ML-DFT (r2SCAN) gives ScRuIrSb (space group No. 47) an absorption of a small sphere in water (700 to 1350 nm) of 4.9 μm²/μm³.
ML-DFT (r2SCAN) predicts that CuAu2Sn4 (space group No. 12) has a permittivity at 633 nm (ε2) of 24.
ML-DFT (r2SCAN) predicts that RhPd3Sb8 (space group No. 20) has a density of 8.4 g/cm³.
ML-DFT (r2SCAN) predicts that PuCu2 (space group No. 227) has a predicted band gap with spin-orbit coupling of 0.0 eV.
ML-DFT (r2SCAN) gives LaIr4Ga (space group P6/mmm) a reflectance (450 nm) of 57 %.
ML-DFT (r2SCAN) predicts that Ca2YScS4 (space group No. 10) has an interband ε2 (1.5 eV) of 2.3.
ML-r²SCAN shifted to the HSE06 gap predicts that LiGdOS (space group P4/nmm) has an onset of direct absorption at 10 per μm of 4.8 eV.
ML-DFT (r2SCAN) gives cobalt pernitride (space group No. 63) an elastic constant (C12) of 93 GPa.